Surrogate-model predictions

We ran surrogate r²SCAN+rVV10 on Fm-3m Rh(110) on P4mm BaTiO3(210) (remark: this method failed a lab check: work of separation) and found that its ideal work of separation is 1.92 J/m².
We ran surrogate r²SCAN+rVV10 on I41md NbP(101) on P63/mmc Pm(0001) and found that its ideal work of separation is 3.49 J/m².
When Pm-3m Ti3AlN(110) on Fm-3m HfB12(110) is calculated with surrogate r²SCAN+rVV10, the ideal work of separation is 5.79 J/m².
When tetragonal AlInAs₂(112) [zincblende (110)]/orthorhombic FeP₂(101) is calculated with surrogate r²SCAN+rVV10, the ideal work of separation is 1.53 J/m².
We ran surrogate r²SCAN+rVV10 on orthorhombic Cu₂ZnSiS₄(010)/rhombohedral CaCN₂(112̄0) and found that its ideal work of separation is 0.5 J/m².
We ran surrogate r²SCAN+rVV10 on orthorhombic ZrGe₂(001)/hexagonal Zn(0001) and found that its ideal work of separation is 1.48 J/m².
When orthorhombic Sr₃SiO(010)/trigonal CdAs₂O₆(101̄0) is calculated with surrogate r²SCAN+rVV10, the ideal work of separation is 2.77 J/m².
When orthorhombic GaO₂H(100)/orthorhombic PbCl₂(100) is calculated with surrogate r²SCAN+rVV10, the ideal work of separation is 0.43 J/m².
When orthorhombic Pd₂B(110)/tetragonal WSi₂(001) is calculated with surrogate r²SCAN+rVV10, the ideal work of separation is 2.9 J/m².
When monoclinic Pt₃Si(101̄)/tetragonal ZnGeAs₂(110) is calculated with surrogate r²SCAN+rVV10 (remark: this method failed a lab check: work of separation), the ideal work of separation is 1.69 J/m².
When Fm-3m Pb(111) on P-3m1 SrZn2P2(0001) is calculated with surrogate r²SCAN+rVV10 (remark: this method failed a lab check: work of separation), the ideal work of separation is 0.75 J/m².
We ran surrogate r²SCAN+rVV10 on Fd-3m ZrMo2(111) on P-31c Ti6O(0001) and found that its ideal work of separation is 5.8 J/m².
We ran surrogate r²SCAN+rVV10 on hexagonal Hf₂S(0001)/cubic Ni₃Si(111) and found that its ideal work of separation is 4.68 J/m².
When tetragonal Zr₉S₂(001)/cubic HfRu(100) is calculated with surrogate r²SCAN+rVV10, the ideal work of separation is 5 J/m².
When Cmcm ScGe(001) on P4/mbm YB4(110) is calculated with surrogate r²SCAN+rVV10, the ideal work of separation is 3.14 J/m².
We ran surrogate r²SCAN+rVV10 on cubic LaMg₂(110)/cubic YPt₂(110) and found that its ideal work of separation is 3.2 J/m².